ZnSnO3 (space group R3c), substitutional Al impurity at the Sn site (Al_Sn), under the most favorable growth conditions for the defect; ML-r2SCAN with HSE06 band edges (remark: further charges may be stable); charge-state 0 formation energy (EF at the VB maximum) 2.32 eV
KB4CN3 (space group Pmm2), P on C's site, in the growth that favours it most; ML-r2SCAN with HSE06 band edges (remark: further charges may be stable); charge-state 0 formation energy (EF at the VB maximum) 2.33 eV
Bi2S3 (space group R-3m), H interstitial (H_i), under the most favorable growth conditions for the defect; ML-r2SCAN+rVV10 with HSE06 band edges (remark: further charges may be stable); charge-state 0 formation energy (EF at the VB maximum) 1.19 eV
Co2Ge3S3 (space group R-3), substitutional Cl impurity at the S site (Cl_S), under the most favorable growth conditions for the defect; ML-r2SCAN with HSE06 band edges (remark: further charges may be stable); charge-state 0 formation energy (EF at the VB maximum) 1.93 eV
BaSc2Si3O10 (space group P2_1/m), substitutional Zr impurity at the Sc site (Zr_Sc), under the most favorable growth conditions for the defect; ML-r2SCAN with HSE06 band edges (remark: further charges may be stable); charge-state 0 formation energy (EF at the VB maximum) 1.57 eV
SnO2 (space group Cm), substitutional Er impurity at the Sn site, at the chemical potential limit most favorable to the defect; ML-r2SCAN+rVV10 with HSE06 band edges (remark: further charges may be stable); charge-state 0 formation energy (EF at the VB maximum) 2.41 eV
Bi4Se3O3 (space group Pmc21), Se on Bi's site, in the growth that favours it most; ML-r2SCAN+rVV10 with HSE06 band edges (remark: further charges may be stable); charge-state 0 formation energy (EF at the VB maximum) 1.53 eV
AlAsS3 (space group C2/m), S-site vacancy (V_S), under the most favorable growth conditions for the defect; ML-r2SCAN+rVV10 with HSE06 band edges (remark: further charges may be stable); charge-state 0 formation energy (EF at the VB maximum) 1.18 eV
YNbO4 (space group C2/c), Fe on Nb's site, in the growth that favours it most; ML-r2SCAN with HSE06 band edges (remark: further charges may be stable); charge-state 0 formation energy (EF at the VB maximum) 1.43 eV
CdTe (space group F-43m), substitutional In impurity at the Cd site (In_Cd), under the most favorable growth conditions for the defect; ML-r2SCAN+rVV10 with HSE06 band edges (remark: further charges may be stable); charge-state 0 formation energy (EF at the VB maximum) 0.74 eV
BaAl2O(BO3)2 (space group R32), substitutional Mn impurity at the Ba site (Mn_Ba), under the most favorable growth conditions for the defect; ML-r2SCAN with HSE06 band edges (remark: further charges may be stable); charge-state 0 formation energy (EF at the VB maximum) 1.52 eV
MgCdSe2 (space group I-42d), Se on Mg's site, in the growth that favours it most; ML-r2SCAN+rVV10 with HSE06 band edges (remark: further charges may be stable); charge-state 0 formation energy (EF at the VB maximum) 1.64 eV
Ac3YO6 (space group R-3), Y antisite on the Ac site (Y_Ac), under the most favorable growth conditions for the defect; ML-r2SCAN with HSE06 band edges (remark: further charges may be stable); charge-state 0 formation energy (EF at the VB maximum) 0.27 eV
BaAlF5 (space group P2_1/c), substitutional Si impurity at the Al site (Si_Al), under the most favorable growth conditions for the defect; ML-r2SCAN with HSE06 band edges (remark: further charges may be stable); charge-state 0 formation energy (EF at the VB maximum) 2.66 eV
Nb2Ir2GaSb (space group I-42d), substitutional C impurity at the Sb site (C_Sb), under the most favorable growth conditions for the defect; ML-r2SCAN with HSE06 band edges (remark: further charges may be stable); charge-state 0 formation energy (EF at the VB maximum) 5.76 eV
Cs2SrP2O6 (space group R-3m), interstitial O, in the growth that favours it most; ML-r2SCAN with HSE06 band edges (remark: further charges may be stable); charge-state 0 formation energy (EF at the VB maximum) 2.69 eV